Machine-learning estimates, not calculations

When a Be–Fe defect pair (Be_Ga–Fe_i) in gallium(III) arsenide is calculated with surrogate HSE, the E_bind (neutral defects, positive = bound) is 1.3 eV.

When a F–N defect pair (F_i–N_i) in gallium(III) nitride is calculated with surrogate HSE, the E_bind (Fermi level in the middle of the gap, positive = bound) is 1.08 eV.

We ran ML-predicted HSE on a Cd–Y defect pair (Cd_Si–Y_Si) in α-quartz silicon dioxide and found that its E_bind (neutral defects, positive = bound) is 1.83 eV.

When a H–N defect pair (H_i–N_i) in rutile germanium oxide (space group P42/mnm) is calculated with surrogate HSE, the E_bind (Fermi level at the conduction band minimum, positive = bound) is 1.9 eV.

When a Se–Co defect pair (Se_Si–Co_i) in elemental silicon is calculated with ML-HSE, the E_bind (neutral defects, positive = bound) is 0.63 eV.

When a Hf–Te defect pair (Hf_Ga–Te_O) in indium gallium zinc oxide (space group P2/m) (alloy in an ordered configuration) is calculated with estimated HSE, the E_bind (Fermi level in the middle of the gap, positive = bound) is 0.05 eV.

We ran ML-estimated HSE on a B–Lu defect pair (B_Hf–Lu_Hf) in monoclinic hafnium dioxide and found that its E_bind (Fermi level at the conduction band minimum, positive = bound) is -0.34 eV.

We ran estimated HSE on a Ba–O defect pair (Ba_Al–O_N) in aluminium nitride and found that its E_bind ((Ba_Al–O_N)^+2 formed from Ba_Al^+1 + O_N^+1, positive = bound) is 0.67 eV.